These calculated values have been blurred a little, so none is exact.

Approximate r2SCAN with HSE06 band edges hole barrier for Rh on c-BN(110) (remark: this method failed its lab check): about 2.68 eV.
For technetium in gold at 500 K, the approximate r2SCAN segregation energy at the deepest site is about 0.17 eV.
The vacancy formation energy for Vac_Cu-mediated Cr_Cu diffusion in fcc copper, according to approximate r2SCAN, is about 1.44 eV.
Evaluating the activation energy of diffusion for Vac_Pt-mediated Re_Pt diffusion in fcc platinum with approximate r2SCAN gives 3.7 eV.
The entry for the interface between crystalline NbRe and a-ZrO2, interfacial oxygen 2 nm⁻² (remark: a learned potential made the glass) records the approximate r2SCAN unrelaxed work of separation as 2.79 J/m².
